Estimates, from a fitted model

Each compound, then its ML-estimated melting point [kelvins]
GaSr3: 973
Ag2O11Sb4: 1425
Ca3Ga2P4: 1555
CsEu2In2O7Tl: 1674
AlPPd5: 1536
Co2Zr3: 1427
Cs3I21Rb2Te7: 614
dihydrogen selenide (H2Se): 298
CdS6Sr2Te: 1044
B2Cu3O14V2Yb2: 1599
NdSc: 1339
magnesium germanium arsenide (MgGeAs2): 1056
As3Cl3Ho3O13P: 1452
BrC3N3Na2: 548
F14Fe2Sc2Zn: 1149
Ge3Pt: 952